1. Ca2YGa2Sb3O14 (P-1): ML-DD-r2SCANH with spin-orbit coupling predicted band gap 5.7 eV
2. O$_{12}$H$_{12}$Br$_2$CuN$_2$ (C2/c, monoclinic): ML-r2SCAN+rVV10 hole mass 29 m_e
3. LaGaO$_3$/CaTiO$_3$ heterojunction, pseudomorphic on SrSnO$_3$(001): an ML model of a dielectric-dependent hybrid + spin-orbit coupling (remark: this method failed a lab check) hole barrier from the first layer into the second -0.2 eV
4. Cu$_{18}$In$_9$Y$_3$Ba$_2$ (P4/nmm, tetragonal): ML-r2SCAN bulk modulus 75 GPa
5. Pd$_2$YGe (Pnma, orthorhombic): ML-r2SCAN bulk modulus 126 GPa
6. WCaO$_3$F$_2$ (P$\bar{1}$, triclinic): ML-r2SCAN static dielectric constant 10
7. RhRuNi$_3$ (P4$_3$22, tetragonal), (001) surface plane: ML-r2SCAN work function 4.7 eV
8. ordered CaTb$_3$In$_{0.5}$Ga$_{5.5}$Sb$_6$ (Im$\bar{3}$m, cubic): ML-r2SCAN plasma frequency 2.9 eV
9. MgSrSi$_2$O$_6$ (C2/c, monoclinic): ML-r2SCAN electronic permittivity 2.8
10. glassy 77.9MgO-16.3Al$_2$O$_3$-5.8SiO$_2$ (mol%): ML-r2SCAN+rVV10 (remark: a learned potential made the glass) Young's modulus 127 GPa
11. Ba$_3$AsN (P6$_3$/mmc, hexagonal), Ge on the As site, growth conditions most conducive to defect formation: ML-r2SCAN with HSE06 band edges (remark: further charges may be stable) formation energy with Fermi level in mid gap 0.8 eV
12. Ca2Pd4Ge3 (Cmce): ML-r2SCAN formation energy -0.7 eV/atom
13. ZnCa$_7$Ge$_8$N$_8$ (Cm, monoclinic): ML-r2SCAN+rVV10 shear modulus 44 GPa
14. NbZnSr$_2$O$_6$ (P2$_1$/c, monoclinic): ML-r2SCAN shear modulus 55 GPa
15. ordered Na$_{0.5}$Li$_{0.5}$NbO$_2$ (P$\bar{1}$, triclinic): ML-HSEsol (remark: without LO-TO splitting) highest zone-center phonon frequency 695 cm-1
16. V(110)/TaN-terminated Ta$_2$N($\bar{1}$2$\bar{1}$1) (ε-Fe2N structure) stack: ML-r2SCAN+rVV10 (remark: this method failed a lab check) work of separation 4.7 J/m²